Formula, Functional, Remark, Density ρ [g/cc]
amorphous Ti0.42Zr0.3Te0.28O2, ML-r2SCAN+rVV10, a learned potential made the glass, 4.85
amorphous Ga63Al23Sn7W7 oxide, ML-r2SCAN+rVV10, a learned potential made the glass, 5.12